Machine-learning estimates, not calculations

P-3m1 ZrSe2(0001) on Pnnm RuSb2(110) | ML-r2SCAN+rVV10 | interfacial work of separation 0.36 J/m^2
rhombohedral perovskite LaCuO₃(011̄2)/hexagonal YB₂(112̄0) | ML-r2SCAN+rVV10 | interfacial work of separation 5.82 J/m^2
CsCl-type HoRh(110)/orthorhombic HfSi(001) | ML-r2SCAN+rVV10 | interfacial work of separation 2.93 J/m^2
tetragonal Mo₅Si₃(100)/cubic LaPb₃(100) | ML-r2SCAN+rVV10 | interfacial work of separation 2.51 J/m^2
orthorhombic Ru₅Si₃(110)/tetragonal CdSiAs₂(110) | ML-r2SCAN+rVV10 (remark: this method failed a lab check: work of separation) | interfacial work of separation 2.73 J/m^2
orthorhombic YSi(010)/trigonal Ge₂Sb₂Te₅(0001) | ML-r2SCAN+rVV10 (remark: this method failed a lab check: work of separation) | interfacial work of separation 1.47 J/m^2
tetragonal CuAu(110)/cubic Fe(111) | ML-r2SCAN+rVV10 | interfacial work of separation 3.11 J/m^2
rhombohedral NiS(112̄0)/tetragonal MoO₂(101) | ML-r2SCAN+rVV10 | interfacial work of separation 1.11 J/m^2
inverse perovskite Ti₃InN(110)/A15 Cr₃Si(100) | ML-r2SCAN+rVV10 | interfacial work of separation 4.66 J/m^2
Fm-3m TaC(100) on P-3m1 Ta2C(10-10) | ML-r2SCAN+rVV10 | interfacial work of separation 4.86 J/m^2
cubic Nb₃Al₂C(100)/NaCl-type InTe(100) | ML-r2SCAN+rVV10 | interfacial work of separation 1.83 J/m^2
orthorhombic Ir₂Si(001)/monoclinic As₂Te₃(100) | ML-r2SCAN+rVV10 (remark: this method failed a lab check: work of separation) | interfacial work of separation 1.58 J/m^2
Nb₂C(011̄2) covered by Li(110) | ML-r2SCAN+rVV10 (remark: this method has passed no lab check, and failed one on pairs that react) | interfacial work of separation 1.96 J/m^2
cubic HfW₂(100)/tetragonal V₈N(110) | ML-r2SCAN+rVV10 | interfacial work of separation 4.9 J/m^2
cubic V₃Sb(110)/orthorhombic PbBr₂(100) | ML-r2SCAN+rVV10 (remark: this method failed a lab check: work of separation) | interfacial work of separation 1.8 J/m^2
I-4 ZnIn2Se4(001) on Pa-3 PtP2(100) | ML-r2SCAN+rVV10 | interfacial work of separation 1.04 J/m^2
Aem2 Ta3S2(010) on Cmcm V2B3(010) | ML-r2SCAN+rVV10 | interfacial work of separation 1.9 J/m^2
α-silicon nitride-type Si₃N₄(0001) covered by Zr(0001) | ML-r2SCAN+rVV10 (remark: this method failed its lab check) | interfacial work of separation 3.33 J/m^2
W₂B(101) covered by Re(0001) | ML-r2SCAN+rVV10 (remark: this method has passed no lab check, and failed one on pairs that react) | interfacial work of separation 5.49 J/m^2
B35 CoSn(202̄1)/hexagonal Ti₂AlC(0001) | ML-r2SCAN+rVV10 | interfacial work of separation 3.94 J/m^2
I41/a SrWO4(001) on P21/c LaTaO4(100) | ML-r2SCAN+rVV10 | interfacial work of separation 0.77 J/m^2
TaN-terminated Ta₂N(101̄1) covered by V(110) | ML-r2SCAN+rVV10 (remark: this method has passed no lab check, and failed one on pairs that react) | interfacial work of separation 4.22 J/m^2
Pnnm Zr2Se(100) on P21/m HfTe3(001) | ML-r2SCAN+rVV10 | interfacial work of separation 1.07 J/m^2
cubic NdB₆(111)/hexagonal K₃As(0001) | ML-r2SCAN+rVV10 (remark: this method failed a lab check: work of separation) | interfacial work of separation 0.82 J/m^2
rhombohedral TiNb₃O₆(101̄1)/orthorhombic AgCuS(010) | ML-r2SCAN+rVV10 | interfacial work of separation 0.64 J/m^2
I4/mcm Hf2Si(101) on I4/mcm CoSn2(101) | ML-r2SCAN+rVV10 | interfacial work of separation 2.89 J/m^2
cubic NiAl(110)/tetragonal CuInS₂(110) | ML-r2SCAN+rVV10 (remark: this method failed a lab check: work of separation) | interfacial work of separation 1.29 J/m^2
Fm-3m Ir(100) on R3m NiS(11-20) | ML-r2SCAN+rVV10 | interfacial work of separation 3.15 J/m^2
hexagonal Ta₂AlC(0001)/CsCl-type PrMg(110) | ML-r2SCAN+rVV10 | interfacial work of separation 2.98 J/m^2
Pm-3m HfRu(100) on P42/mnm IrO2(110) | ML-r2SCAN+rVV10 | interfacial work of separation 6.05 J/m^2
cubic HfRu(100)/hexagonal YSi₂(101̄0) | ML-r2SCAN+rVV10 | interfacial work of separation 4.46 J/m^2
fluorite-type DyH₂(111)/tetragonal Bi₂O₂Se(112) | ML-r2SCAN+rVV10 (remark: this method failed a lab check: work of separation) | interfacial work of separation 1.61 J/m^2